Estimates for ideal, clean interfaces

estimated r2SCAN+rVV10 run on Sn(100) [I4_1/amd] on top of HfSi2(010) [Cmcm] finished: separation work = 2.24 J/m²
estimated r2SCAN+rVV10 run on ZrSiS(001) [P4/nmm] on top of WB(001) [I4_1/amd] finished: separation work = 0.87 J/m²
estimated r2SCAN+rVV10 run on Mo3B2(110) [P4/mbm] on top of SrMg2Bi2(0001) [P-3m1] (remark: this method failed a lab check: work of separation) finished: separation work = 1.93 J/m²
estimated r2SCAN+rVV10 run on Zr(10-11) [P6_3/mmc] on top of Al(110) [Fm-3m] finished: separation work = 3.24 J/m²
estimated r2SCAN+rVV10 run on Zr5Te4(100) [I4/m] on top of Ta5B6(010) [Cmmm] finished: separation work = 2.31 J/m²
estimated r2SCAN+rVV10 run on ThS2(100) [Pnma] on top of Mg2NF(001) [I4_1/amd] finished: separation work = 0.55 J/m²
estimated r2SCAN+rVV10 run on Co(10-11) [P6_3/mmc] on top of CaCO3(0001) [R-3c] (remark: this method failed a lab check: work of separation) finished: separation work = 0.86 J/m²
estimated r2SCAN+rVV10 run on TiSi2(010) [Cmcm] on top of MgSe(100) [Fm-3m] (remark: this method failed a lab check: work of separation) finished: separation work = 1.05 J/m²